Estimates, from a fitted model

# ML-estimated mean atomic volume [Å³]; ML-estimated ΔH_f [eV per atom]; ML-estimated Vickers hardness H_V [HV]
Ba6Na2P2Mn2O17: 14.48 -2.8 593
Cu$_5$Sc: 13.52 -0.18 404
Cs$_2$H$_9$Se$_6$S$_4$NO$_2$: 19.47 -0.46 83
SnH$_2$CSI$_3$O$_4$: 22.0 -0.9 130
Pd2SiTm2: 19.07 -1.0 642
Gd$_2$SnSe$_5$: 24.3 -1.5 267
SnLu$_2$S$_4$ [Pnma]: 23.6 -1.7 272
TlGdCuS$_3$: 22.4 -1.2 176
K$_2$Al$_2$As$_3$: 26.5 -0.70 270
Ag$_3$Sb$_3$F$_{22}$: 14.92 -1.9 214
Na2Ni3H8Se4O16: 10.91 -1.2 276
EuTlSnAsS5: 25.6 -0.8 127
BH$_6$C$_{15}$Se$_2$OF$_3$: 12.31 -0.26 248
KMoH$_2$Se$_2$O$_9$: 13.98 -1.4 194
Rb$_2$Si$_4$BiO$_{10}$F: 15.60 -2.7 502
CdH2C2S0.8O0.2ClN3: 14.09 -0.17 119
CrFeSO$_6$: 11.56 -1.8 790
Ga$_{0.01}$Sn$_{0.99}$Te: 31.7 -0.30 53
Cr$_2$PrH$_2$CO$_6$: 10.91 -2.1 723
RbCo$_2$As$_3$O$_{10}$: 14.02 -1.6 452
CsCaTmSb4Te9: 34.3 -0.63 96
Na$_2$SmBr$_6$: 32.2 -1.9 54
Ho$_4$Co$_2$Ir$_2$O$_{13}$: 11.54 -2.5 1051
Sr$_4$As$_2$O$_7$: 16.17 -2.7 375
NdSbSe: 26.5 -1.6 255
Ba2Cu2TeBr2O6: 18.89 -1.8 312
Lu$_6$VSb$_2$: 25.7 -0.60 393
P$_2$HNI$_4$: 31.7 -0.14 105
Na$_4$Ho$_3$B$_3$Te$_2$O$_{17}$: 12.05 -2.6 581
Gd$_3$HfCd$_3$Ni$_{22}$: 13.75 -0.24 520
Rb$_4$BaIr$_2$Cl$_{14}$: 28.3 -1.6 115
CsRe$_6$Se$_8$Br$_3$: 26.3 -0.59 186